{"compound": "TiMnRuSi", "space_group": "F-43m", "method": "ML-r2SCAN meta-GGA", "interband contribution to ε_2 at 0.5 eV": 20.2}
{"compound": "LaRhAs", "space_group": "P-62m", "method": "ML-r2SCAN meta-GGA", "interband contribution to ε_2 at 0.5 eV": 30.1}
{"compound": "Sr2CaGe2N2", "space_group": "P21/m", "method": "ML-r2SCAN meta-GGA", "interband contribution to ε_2 at 0.5 eV": 2.22}
{"compound": "ordered Pt7Ga0.5Al0.5", "space_group": "P4/mmm", "method": "ML-r2SCAN meta-GGA", "interband contribution to ε_2 at 0.5 eV": 130}
{"compound": "Mg3HfIr4", "space_group": "Im-3m", "method": "ML-r2SCAN meta-GGA", "interband contribution to ε_2 at 0.5 eV": 37.4}
{"compound": "HgSnSe", "space_group": "P21/m", "method": "ML-r2SCAN+rVV10", "interband contribution to ε_2 at 0.5 eV": 4.21}
{"compound": "Rh2Si", "space_group": "Pnma", "method": "ML-r2SCAN meta-GGA", "interband contribution to ε_2 at 0.5 eV": 72}
{"compound": "Ca3AgIn12", "space_group": "P4/mmm", "method": "ML-r2SCAN meta-GGA", "interband contribution to ε_2 at 0.5 eV": 144}
{"compound": "Co2Pd2Au", "space_group": "Pnnm", "method": "ML-r2SCAN meta-GGA", "interband contribution to ε_2 at 0.5 eV": 75}
{"compound": "Hf3Zr4NbAl", "space_group": "C2/m", "method": "ML-r2SCAN meta-GGA", "interband contribution to ε_2 at 0.5 eV": 104}
{"compound": "LaPdAu2", "space_group": "Cmcm", "method": "ML-r2SCAN meta-GGA", "interband contribution to ε_2 at 0.5 eV": 50}
{"compound": "Ba3Ca4MgPt4", "space_group": "Pnma", "method": "ML-r2SCAN meta-GGA", "interband contribution to ε_2 at 0.5 eV": 43.8}